Machine-learning estimates, not calculations

- monoclinic ZrO2 (P21/c), Ca on Zr's site next to Lu on Zr's site: estimated HSE06 hybrid DFT (remark: shallow levels aren't counted) (-/3-) defect level above the top of the valence band 1.63 eV
- bixbyite indium oxide (Ia-3), complex of a native O interstitial and In-site Sr: estimated HSE06 hybrid DFT (remark: shallow levels aren't counted) (+/0) defect level above the top of the valence band 1.19 eV
- hexagonal La2O3 (P-3m1), Cd on La's site next to Sr on La's site: ML-HSE06 hybrid DFT (remark: shallow levels aren't counted) (+/0) defect level above the top of the valence band 0.63 eV
- germanium, complex of Mn at an interstitial site and a substitutional K dopant: estimated HSE06 hybrid DFT (remark: shallow levels aren't counted) (+/0) defect level above the top of the valence band 0.15 eV
- zinc-blende GaSb (F-43m), B on Ga's site next to Ga on Sb's site: surrogate HSE06 hybrid DFT (remark: shallow levels aren't counted) (0/-) defect level above the top of the valence band 0.11 eV
- magnesium oxide, complex of a vacancy on the Mg sublattice and Mg-site Sr: ML-estimated HSE06 hybrid DFT (remark: shallow levels aren't counted) (0/-) defect level above the top of the valence band 1.18 eV
- 4H-SiC (P63mc), Cl on C's site next to Fe on C's site: surrogate HSE06 hybrid DFT (remark: shallow levels aren't counted) (0/-) defect level above the top of the valence band 2.74 eV
- gallium nitride, complex of a native N interstitial and N-site C: surrogate HSE06 hybrid DFT (remark: shallow levels aren't counted) (3+/2+) defect level above the top of the valence band 0.4 eV